monoclinic KLaAl$_2$S$_6$ (P2$_1$/c), (011) surface, from the bulk band edges; ML-HSE06; ionization energy 5.55 eV
hexagonal Zr$_3$BN$_5$ (P$\bar{6}$), (12$\bar{3}$0) surface, from the bulk band edges; ML-HSE06; ionization energy 5.08 eV